Estimates, from a fitted model

# ML-estimated second-order elastic constant C12 [gigapascals]; ML-estimated microhardness [HV]; ML-estimated heat conductivity [W/mK]
Cr-Pt-Ni compound CrPtNi, 150 296 27.4
Ga4Fe2Co3O12, 148 1098 6.1
Hf3Mn7, 35.3 933 6.9
La0.2Ce0.8AsO4, 64 690 3.46
EuScAgNO6, 69 470 1.90
Y2SiI2, 20.3 231 1.64
Li3Tc2Cl11, 12.1 133 1.36
TmB2Pd2C, 162 843 14.4
W0.67Re0.33, 239 768 35.8
praseodymium scandium rhodium germanide (Pr2Sc4RhGe2), 56 503 1.57
CsZnF3 (cesium zinc trifluoride), 34.0 194 2.01
YB2S2Si, 56 749 9.5
Gd-Ni-Co-Hf compound Gd4NiCo0.4Hf0.6, 38.4 219 1.89
LuNi2P2Te, 66 599 14.1
calcium nickel indium germanide (Ca2NiIn4Ge2), 39.3 253 21.9